Machine-learning estimates, not calculations

magnesia [Fm-3m], Ca_Mg–Zr_Mg center by surrogate DFT-HSE06 (remark: shallow levels aren't counted) → transition level above valence band (+2/+1) 4.68 eV
diamond cubic Si [Fd-3m], Pd on Si's site next to Te on Si's site by ML-DFT-HSE06 → binding energy (positive if they attract) (Fermi level at the conduction band's bottom) 1.36 eV